# ML estimates for materials that may not exist

* V$_{3}$Ge contact on c-BN (001): ML-r²SCAN with HSE06 band edges (remark: this method failed a lab check) Schottky barrier Φ$_{n}$ 3.24 eV
* CuNb$_{3}$O$_{8}$ (P2$_{1}$/c), Mg$_{Cu}$ center: ML-HSE (remark: further charges may be stable) (0/+) defect level above the top of the valence band 1.44 eV
* TiO$_{2}$ (100) (P4$_{2}$/mnm) with a tetragonal Pt$_{3}$Ge (112) overlayer: ML-r²SCAN+rVV10 with HSE06 band edges (remark: this method failed a lab check) Schottky barrier Φ$_{n}$ 0.54 eV
* Be$_{2}$GeS$_{4}$ (P$\bar{4}$2m), neutral Vac$_{S}$ center, S-rich: ML-r²SCAN formation energy E$_{f}$ 2.09 eV
* HfNiGa$_{2}$ (C2/m), gallium–nickel anti-site defect pair, charge: 0: ML-r²SCAN energy required to interchange two atoms on nearby lattice sites 1.22 eV
* Ta$_{4}$Be$_{4}$ZnNi$_{2}$Pt(103) (I$\bar{4}$m2): ML-r²SCAN surface energy σ 2.75 J/m^2
* Ca1 O4 Tm1 (C2/c, no. 15): ML-HSE high-frequency relative permittivity 3.36
* SrV3NSe4 (Cmmm): ML-r²SCAN predicted E$_{gap}$ 0.00 eV